ML-DFT (r2SCAN) predicts that orthorhombic Mo$_2$WMn in Pmma has a ħω_p of 4.51 eV.
ML-r2SCAN+U predicts that MnNiPdF9 in P-1 has a predicted energy band gap of 0.88 eV.
ML-DFT (r2SCAN) predicts that monoclinic SrYCuB$_6$Se$_4$ in P2$_1$/c has a hole effective mass m$_h$* of 0.69 m_e.
ML-DFT (r2SCAN) predicts that monoclinic NiIrO$_3$ in P2$_1$/c has a predicted energy band gap of 0.00 eV.
ML-r2SCAN+rVV10 predicts that LiZn(100) grown on NbBO$_4$(110) (remark: this method failed a lab check) has an interfacial work of separation of 1.34 J m⁻².
ML-r2SCAN+rVV10 predicts that glassy B$_{0.54}$Zr$_{0.23}$Y$_{0.23}$O$_{1.615}$ (remark: a learned potential made the glass) has a Young's modulus E of 89 GPa.
ML-r2SCAN+rVV10 gives triclinic Ba$_3$Si$_2$B$_6$O$_{16}$ in P$\bar{1}$ a G of 52 GPa.
ML-DFT (r2SCAN) gives monoclinic YGaF$_6$ in C2/m a mean linear CTE at 300 K of 12.0 ppm/°C.